Estimates, from a fitted model

# ML-estimated bulk modulus [GPa]; ML-estimated enthalpy of formation [eV/atom]; ML-estimated coefficient of linear thermal expansion [10⁻⁶/K]; ML-estimated Debye temperature [kelvin]
Mn₃Ni 100 -0.14 14.9 426
Sb₃BrO₄ 28.7 -1.36 18.0 215
GaTe3Ge 35.1 -0.27 13.7 181
YFe₀.₂Cr₀.₈O₃ 195 -3.12 8.8 572
LiNa₃(RhO₃)₂ 89 -1.50 18.3 427
Ba₂PrNbS₆ 63 -1.97 13.1 253
Ge₃Te₆PdS 32.4 -0.19 15.4 168
NaAg₃(NdO₃)₂ 95 -1.88 13.1 308
SrLaAu3I 55 -1.00 18.6 144
CuPd₃ 177 -0.08 13.0 289
SmAlS₃ 84 -1.87 12.4 348
K₁.₂Li₀.₈CaC₂O₆ 46.3 -2.25 22.1 425
TaTiInC 177 -0.63 8.5 410
LiSc 34.7 0.02 19.9 350
Tl₂Cd₃O₄ 55 -1.03 13.7 192
Tl₁.₈₅Cd₀.₁₅Mn₂O₇ 201 -1.47 8.3 377
Fe₂V₄PbO₁₄ 79 -2.10 5.6 380
Cs2SeBr6 14.1 -1.08 42.6 125
BaCa(SiO₃)₂ 82 -3.39 11.5 457
CuP2O4 31.3 -1.84 15.0 325
Zr₂GaN 170 -1.28 8.2 475
Hf₂MoN 200 -0.91 6.4 305
Ba₂SmAsO₆ 138 -2.97 9.1 438
Tl₄SiO₄ 25.2 -1.49 18.8 149
K₂Ti₃Cr₇O₃₈ (Ama2, #40) 22.0 -1.59 21.3 282
YOs₄Ge₁₂ 149 -0.23 9.8 355
Mo₀.₂₄Pt₀.₇₆ (Fm3̄m, #225) 269 -0.21 8.4 308
CeAu₂P₂ 101 -0.72 14.2 220
CdS₂N₂ (Pn3̄m, #224) 29.5 0.23 16.9 231
EuNiSi₃ 95 -0.60 11.7 403
DyI₀.₇₅Cl₀.₂₅Se₃ 28.7 -1.16 17.0 169
Ir₀.₃₃Rh₀.₆₇Te₁.₆₃ 80 -0.37 11.6 215